compound & symmetry & system & theory & remark & E(+/0) - E_VBM [eV] \\
\hline
Bi2Ti2O7 (bismuth pyrotitanate) & C2/m, no. 12 & Nb at the Ti position (NbTi) & ML-HSE06 hybrid DFT & further charges may be stable & 3.32 \\
Ba2ZnAs2S6 & P21 & Ba on As's site & ML-HSE06 hybrid DFT & further charges may be stable & 0.75 \\